Estimated by a model fitted to DFT

1. MnIr (112) on top of HoS (100): estimated r2SCAN+rVV10 interface separation energy 2.5 J/m^2
2. PrPt₂ (111) on top of TiIr₃ (111): estimated r2SCAN+rVV10 interface separation energy 4 J/m^2
3. MoC (101̄1) on top of Rb₂Te (111): estimated r2SCAN+rVV10 (remark: this method failed a lab check: work of separation) interface separation energy 0.6 J/m^2
4. F-43m GaN(111)A on P-3m1 CaMg2N2(0001): estimated r2SCAN+rVV10 interface separation energy 2.2 J/m^2
5. LaBO₃ (011) on top of Xe (111): estimated r2SCAN+rVV10 interface separation energy 0.2 J/m^2
6. InF₃ (011̄2) on top of MgMoN₂ (0001): estimated r2SCAN+rVV10 interface separation energy 2.8 J/m^2
7. P-6m2 ZrTe(10-10) on Pm-3m MgAg(111): estimated r2SCAN+rVV10 interface separation energy 1 J/m^2
8. V₂GaC (0001) on top of Bi₄Te₃ (101̄4): estimated r2SCAN+rVV10 (remark: this method failed a lab check: work of separation) interface separation energy 2.9 J/m^2